formula & functional & dens. [g/cc] \\
\hline
amorphous As17Te83 & an ML model of a learned potential & 5.72 \\
a-(Al$_{2}$O$_{3}$)$_{0.305}$(SiO$_{2}$)$_{0.582}$(Sc$_{2}$O$_{3}$)$_{0.113}$ & an ML model of a learned potential & 2.69 \\
a-Ga$_{2}$O$_{3}$–Sc$_{2}$O$_{3}$ (73 mol% Ga$_{2}$O$_{3}$, 27 mol% Sc$_{2}$O$_{3}$) & an ML model of a learned potential & 4.19 \\
a-Ge$_{29}$As$_{21}$Se$_{4}$S$_{46}$ (at.%) & an ML model of a learned potential & 3.37 \\
a-Al$_{9}$As$_{15}$Sb$_{17}$Te$_{19}$Se$_{40}$ (at.%) & an ML model of a learned potential & 4.89 \\
a-Te$_{57}$Se$_{43}$ (at.%) & an ML model of a learned potential & 5.22 \\
a-Ge$_{26}$Si$_{8}$As$_{12}$Se$_{54}$ (at.%) & an ML model of a learned potential & 4.14 \\
amorphous S56La44 oxynitride with 26% N & an ML model of a learned potential & 4.71 \\
amorphous Si46Ba29Al25 oxynitride with 32% N & an ML model of a learned potential & 3.66 \\
a-Ga$_{18}$Ge$_{43}$Si$_{3}$S$_{36}$ (at.%) & an ML model of a learned potential & 3.96 \\
amorphous Ge23Si14Sb9S35Te19 & an ML model of a learned potential & 3.65 \\
a-Si$_{19}$Te$_{17}$S$_{64}$ (at.%) & an ML model of a learned potential & 2.57 \\